Estimates, from a fitted model

BaFe₁.₆₅Ni₀.₃₅As₂ (room temperature) — ML-estimated work function φ: 2.50 eV